ML estimates for real and hypothetical materials (not calculations).

According to ML-r2SCAN+rVV10 with HSE06 band edges, B6O (10-11) on a Sr2NI (10-11) substrate, coincidence cell 2 has a valence offset (film less substrate) of -0.6 eV. According to ML-r2SCAN, Cr2 O8 Rb1 Y1 in C2/m, #12 has a static dielectric constant of 8. According to ML-r2SCAN+rVV10, Ag2 B2 Cu1 in Pc, #7 has a shear modulus of 52 GPa. According to ML-r2SCAN+rVV10, amorphous Sb61Si23Sn16 oxide (remark: a learned potential made the glass) has a formation energy of -1.8 eV/atom. At the ML-r2SCAN level, the a-HfO2/Hf3Si interface (remark: a learned potential made the glass; this method failed a lab check) shows an effective work function of 3.5 eV. At the ML-r2SCAN+rVV10 level, As1 Bi1 Ga1 Sb1 in P21/m, #11 shows a bulk modulus of 35 GPa. According to ML-r2SCAN+rVV10, amorphous SiNbLaON (19 at.% Si, 9.7 at.% Nb, 4.7 at.% La, 61.3 at.% O and 5.3 at.% N) (remark: a learned potential made the glass) has a Young's modulus of 73 GPa. At the ML-r2SCAN+rVV10 with HSE06 band edges level, Nd2O3 (0001) on a CaSnF6 (01-12) substrate (remark: 4f levels left out) shows a valence offset (film less substrate) of 4.3 eV.